Surrogate-model predictions for real and hypothetical materials:

ML-DFT (r2SCAN) gives the (115) facet of GaCsC9Te2 in Fmmm a work function of 3.74 eV.
ML-r2SCAN with HSE06 band edges gives interstitial H in Zr2SiO6 in C2/c (in the growth that favours it most) (remark: further charges may be stable) a formation energy with Fermi level in mid gap of 0.71 eV.
ML-DFT (r2SCAN) gives the (011) surface of CaHfSiO5 in C2/c (from the bulk band edges) an ionization potential of 7.08 eV.
ML-DFT (r2SCAN) predicts that Ti2O9V2 in P-1 (for T = 300 K) has an isotopically pure lattice thermal conductivity of 3.12 W/(m K).
ML-RPBE gives the (10-11) facet of Ir3Nb in P6_3/mmc an adsorption energy of CO by RPBE of -2.01 eV.
ML-hybrid DFT (HSE06) gives SnPd2GeC4 in Pmn2_1 a predicted band gap of 0.00 eV.
ML-RPBE predicts that the (0001) facet of Pa3SiBi3 in P-3m1 has an adsorption energy of Cl by RPBE of -1.49 eV.
ML-r2SCAN with HSE06's shift predicts that amorphous Fe67Sc18Si11Al4 oxynitride with 50% N (remark: a learned potential made the glass; this method failed a lab check) has a predicted Tauc gap of 3.14 eV.
ML-DFT (r2SCAN) gives ZnScYSe4 in P-4m2 a static permittivity of 17.1.
ML-r2SCAN+rVV10 with HSE06 band edges gives the ML palladium diselenide/zirconium carbide (100) interface (remark: this method failed a lab check) an electron barrier of 0.86 eV.
ML-DFT (r2SCAN) predicts that amorphous Si76Sr24 oxynitride with 28% N (remark: a learned potential made the glass) has a formation energy of -2.45 eV/atom.
ML-DFT (r2SCAN) gives SnGaOx glass (Sn:Ga = 77:23) (remark: a learned potential made the glass) a static dielectric constant of 14.1.
ML-r2SCAN+rVV10 predicts that In0.47Sn0.43Hf0.1Ox glass (remark: a learned potential made the glass) has a density of 7.03 g/cm³.
ML-r2SCAN with HSE06 band edges predicts that VNi2Ga on top of c-BN(001) (remark: this method failed a lab check) has an electron barrier of 3.19 eV.
ML-r2SCAN+rVV10 gives the (01-12) facet of calcium zirconium hexafluoride in R-3 an ionization potential of 9.85 eV.
ML-r2SCAN+rVV10 with HSE06 band edges predicts that zinc monoarsenide (100) with a Zr5Te4(110) overlayer (remark: this method failed a lab check) has an electron barrier of 0.60 eV.
ML-DFT (r2SCAN) predicts that B dissolved in Au at 750 K has a free energy of segregation to grain boundaries of -0.22 eV.
ML-r2SCAN+rVV10 with HSE06 band edges predicts that the zinc hexafluorostannate (11-20)/monoclinic bismuth vanadate (010) interface has a valence offset (film less substrate) of -2.60 eV.
ML-DFT (r2SCAN) gives Zn5Al8Sc3Mg in Cmcm a resistivity at 300 K of 21.7 μΩ cm.
ML-r2SCAN+rVV10 gives Ag(001) on Al-ended AlB2(0001) (aluminium diboride structure) (remark: this method failed a lab check) a work of separation of 2.17 J/m².
ML-r2SCAN on a learned potential's paths gives Cd migration by the interstitial mechanism in CdSe in F-43m (charge: 2, path: the easiest) a migration barrier of 0.51 eV.
ML-BEEF-vdW, on RPBE's structures predicts that the (110) facet of SnRb4S4 in P-43n has an adsorption energy of S by BEEF-vdW of 0.02 eV.
ML-r2SCAN+rVV10 predicts that Si-Sr-B-Al-O-N glass (cation ratio Si:Sr:B:Al = 50:24:15:11, N/(N+O) = 0.23) (remark: a learned potential made the glass) has a formation energy of -2.59 eV/atom.
ML-DFT (r2SCAN) predicts that the (100) facet of Hf2Pb2BaO7 in Cmc2_1 has an ionization potential of 5.23 eV.